{"formula": "MnNiLa2P6", "sg": "#14", "xc": "ML-DFT-r2SCAN", "predicted band-gap energy [eV]": 0.00}
{"formula": "amorphous (SiO2)0.851(Na2O)0.105(HfO2)0.044", "xc": "ML-r2SCAN+rVV10", "remark": "a learned potential made the glass", "Young's modulus [GPa]": 60}
{"formula": "Te4O6Se18", "sg": "#2", "xc": "ML-r2SCAN+rVV10", "electron effective mass [m_e]": 0.84}
{"formula": "amorphous (Bi2O3)0.29(PbO)0.426(BaO)0.284", "xc": "ML-r2SCAN+rVV10", "remark": "a learned potential made the glass", "energy of formation [eV per atom]": -1.59}
{"formula": "Ba2Er3In8Ga9Os3", "sg": "P4", "xc": "ML-DFT-r2SCAN", "remark": "4f levels left out", "predicted band-gap energy [eV]": 0.00}
{"formula": "GaAs/Sn, pseudomorphic on Ge(110)", "xc": "ML-HSE06+SOC", "remark": "this method failed a lab check", "valence-band edge of GaAs above that of Sn [eV]": -0.75}
{"formula": "TaWN", "sg": "P4/nmm", "case": "(001) surface", "xc": "an ML model of the study of adsorption in HSE06+D4 (starting from r2SCAN's structures)", "energy change on oxygen adsorption using the HSE06 hybrid functional with Grimme's D4 dispersion [eV]": -0.22}
{"formula": "ScPt6Se", "sg": "C2/m", "xc": "ML-DFT-HSE06", "predicted band-gap energy [eV]": 0.00}
{"formula": "NbZn2Ag2PO8", "sg": "I-4", "xc": "ML-DFT-r2SCAN", "remark": "without LO-TO splitting", "highest-frequency Γ mode without LO–TO splitting [1/cm]": 1003}
{"formula": "Pd (111) on top of B-terminated aluminium diboride-type ScB2 (11−21)", "xc": "ML-r2SCAN+rVV10", "remark": "this method failed a lab check", "work of separation (WoS) [J/m^2]": 4.43}
{"formula": "ordered inverse spinel SnZn2O4", "sg": "#91", "case": "point defect H_i", "xc": "ML-DD-RSH-CAM", "remark": "further charges may be stable", "E(1+/0) - E_VBM [eV]": 4.77}
{"formula": "Rb3As", "sg": "#194", "xc": "ML-r2SCAN+rVV10", "E_form [eV per atom]": -0.42}
{"formula": "amorphous Ge15As23S62 (at.%)", "xc": "ML-r2SCAN+D3", "remark": "a learned potential made the glass", "ΔEf [eV per atom]": -0.16}
{"formula": "MgHfS3", "sg": "#62", "case": "point defect Sc_Mg", "xc": "ML-r2SCAN+rVV10 with HSE06 band edges", "remark": "further charges may be stable", "acceptor ionization energy (0/1-) [eV]": 2.42}
{"formula": "CdCuLiGeS4", "sg": "#82", "case": "temperature: 300 K", "xc": "ML-r2SCAN+rVV10", "phonon thermal conductivity of the isotopically pure crystal [W m-1 K-1]": 5.1}
{"formula": "YOF", "sg": "#129", "case": "point defect Zn_Y", "xc": "an ML model of the study of a defect (r2SCAN, against HSE06's band edges, with one trapped carrier's self-interaction removed)", "remark": "further charges may be stable", "mid-gap defect formation energy in the most favourable chemical-potential limit [eV]": 0.46}
{"formula": "La10Mg5C6", "sg": "Ima2", "xc": "ML-DFT-r2SCAN", "E_form [eV per atom]": -0.17}
{"formula": "GaBaSi4", "sg": "#53", "case": "gallium vacancy (V_Ga) diffusion, path: the easiest", "xc": "ML-r2SCAN on a learned potential's paths", "activation barrier for hopping [eV]": 0.97}
{"formula": "ZrTiZn2Ge4", "sg": "P4mm", "xc": "ML-DFT-r2SCAN", "predicted band-gap energy [eV]": 0.00}
{"formula": "amorphous (SiO2)0.627(Al2O3)0.213(Y2O3)0.12(TiO2)0.04", "xc": "an ML model of a learned potential", "density ρ [g/cm^3]": 2.97}
{"formula": "HfP2Se6", "sg": "#146", "xc": "ML-r2SCAN+rVV10", "K0 [GPa]": 19.8}
{"formula": "In2C3N6", "sg": "#19", "xc": "ML-DFT-r2SCAN", "hole effective mass mh* [m_e]": 4.1}
{"formula": "Pt3Sn (111) on top of rock salt-type NaCl (110)", "xc": "ML-r2SCAN+rVV10", "remark": "this method failed a lab check", "work of separation (WoS) [J/m^2]": 0.53}
{"formula": "Ti3Al (0001)/HfSiO4 (100) interface", "xc": "ML-r2SCAN+rVV10", "remark": "this method failed a lab check", "work of interfacial separation [J/m^2]": 1.98}